| crystal | space group | case | method | remark | result |
|---|---|---|---|---|---|
| junction between In0.5Al0.125Ga0.375As and In0.4375Al0.5Ga0.0625As, coherently strained to (001)-oriented GaAs | - | - | ML-HSE06 with spin–orbit coupling | this method failed a lab check | conduction band discontinuity ΔEc (positive if higher in In0.4375Al0.5Ga0.0625As) 0.38 eV |
| ordered AgAlSe1.5S0.5 | C2 | vacant Se site (Va_Se) | ML-hybrid DFT (HSE06) | further charges may be stable | acceptor ionization energy (0/−) 2.10 eV |
| amorphous (La2O3)0.32(TiO2)0.639(Ta2O5)0.041 | - | - | ML-r2SCAN with HSE06's shift | a learned potential made the glass; this method failed a lab check | estimated E_Tauc 4.53 eV |
| K2SmZnH7 | Pnma | (211) surface, from the bulk band edges | ML-DFT (r2SCAN) | 4f levels left out | ionization potential (IP) 4.90 eV |